Values estimated by a neural network for known or invented materials (not first-principles results):

ML-hybrid DFT (HSE06) predicts that triclinic LiBi7As8S24 [#1] has a predicted energy gap of 1.87 eV.

ML-r²SCAN+rVV10 with HSE06 band edges predicts that Ni3P(101)/Li3NbO4(110) (remark: this method failed a lab check) has a φBn of 1.72 eV.

ML-hybrid DFT (HSE06) predicts that N on S's site in SrB2S4 [P21/c] (remark: further charges may be stable) has an acceptor level (0/−) above Ev of 0.72 eV.

ML-r²SCAN+rVV10 with HSE06 band edges predicts that Bi2O2Se(103) with an InS(100) overlayer has a VBO (InS relative to Bi2O2Se) of -1.07 eV.

ML-r²SCAN+rVV10 with HSE06 band edges gives Tl(0001) on BaSO4(100) a φBn of 2.78 eV.

ML-r²SCAN+rVV10 with HSE06 band edges predicts that Ni3P(110)/CuBSe2(110) (remark: this method failed a lab check) has a φBn of 1.59 eV.

ML-r²SCAN+rVV10 with HSE06 band edges predicts that the Zn(10-10)–1L-PtS2 interface (remark: this method failed a lab check) has a φBn of 0.78 eV.

ML-DFT (r2SCAN) predicts that Zn2Al4Si5O18 [Cccm] (remark: without LO-TO splitting) has a highest optical phonon frequency at Γ of 1190 cm⁻¹.

ML-r²SCAN on a learned potential's paths gives migration of the tellurium vacancy in orthorhombic Sn7TiTe16 [#71] (ion charge: -2, path: the easiest) a barrier height for migration of 0.89 eV.

ML-DFT (r2SCAN) gives a crystalline NbYC2/amorphous Al2O3 stack, with 2 interfacial O atoms per nm² (remark: a learned potential made the glass; this method failed a lab check) an eWF of 3.49 eV.

ML-r²SCAN+rVV10 predicts that the (120) surface plane of orthorhombic Ru2Ag4Sc3 [#66] has a workfunction of 4.00 eV.

ML-r²SCAN+rVV10 with HSE06 band edges gives S vacancy in EuHfS3 [P321] (remark: further charges may be stable) a donor level (+/0) above Ev of 1.17 eV.

ML-hybrid DFT (HSE06) predicts that rhombohedral Sr2BN2Cl [#166] has a predicted energy gap of 3.74 eV.

ML-DFT (r2SCAN) gives Ga-doped Ag at 550 K a grain boundary segregation free energy of -0.19 eV.

ML-DFT-PBEsol gives Ni4In [I4/m] a ρ(300 K) of 7.6 micro-ohm cm.

ML-r²SCAN+rVV10 gives non-crystalline Ta-Sr-O (cation ratio Ta:Sr = 65:35) (remark: a learned potential made the glass) a ΔE_form of -3.19 eV per atom.

ML-r²SCAN+rVV10 gives Rh(111) on ZrC(001) (remark: this method failed a lab check) a work of interfacial separation per unit area of 3.57 J m⁻².

ML-DFT (r2SCAN) gives tetragonal SnZn2Zr [#131] a B0 of 101 GPa.

ML-hybrid DFT (HSE06) gives a vacant fluorine site in cubic magnesium hexafluorostannate [#225] (remark: further charges may be stable) an acceptor level (0/−) above Ev of 6.00 eV.

ML-r²SCAN+rVV10 with HSE06 band edges predicts that Fm-3m BaTe(100) on Pm-3m BaSnO3(110) has a VBO (BaTe relative to BaSnO3) of 2.54 eV.

ML-r²SCAN+rVV10 predicts that Cs2WCl6 [Fm-3m] has a hole effective mass of 7.1 m_e.

ML-DFT (r2SCAN) predicts that OsGe2 [Cmce] has a formation energy from the elements of 0.05 eV per atom.

an ML model of a learned potential gives non-crystalline germanium-antimony-tellurium-selenium (30 at.% Ge, 27 at.% Sb, 16 at.% Te and 27 at.% Se) a density of 5.30 g/cm3.

ML-r²SCAN+rVV10 with HSE06 band edges predicts that Bi2O2Se(101) with a LuVO4(110) overlayer has a VBO (LuVO4 relative to Bi2O2Se) of -3.56 eV.

ML-r²SCAN+rVV10 gives a film of Y2C3(100) on Zr3N4(101) (remark: this method failed a lab check) an interface separation energy of 2.28 J m⁻².

ML-DFT (r2SCAN) predicts that orthorhombic lanthanum borate [#63] (300 K) has an isotopically pure κph of 4.3 W m-1 K-1.

ML-r²SCAN+rVV10 predicts that rhombohedral AlBi2YSr4O12 [#148] has a hole effective mass of 2.71 m_e.

ML-DFT (r2SCAN) gives the (010) surface of Li3Ga4AgTe8 [Ibam] a surface energy of 0.24 J m⁻².

ML-r²SCAN+rVV10 with HSE06 band edges predicts that NbAs2(001)/Ag2SO4(011) (remark: this method failed a lab check) has a φBn of 0.56 eV.

ML-hybrid DFT (HSE06) gives tetragonal zinc gallate [#111] an ε∞ of 3.47.

ML-DFT (r2SCAN) predicts that a neutral vacant phosphorus site in monoclinic Al3YP4 [#8] (P-rich conditions) has an energy of formation of 3.03 eV.

ML-r²SCAN+rVV10 gives F-43m InSb(100) on P21/c Pd7Se2(001) (remark: this method failed a lab check) an interface separation energy of 2.19 J m⁻².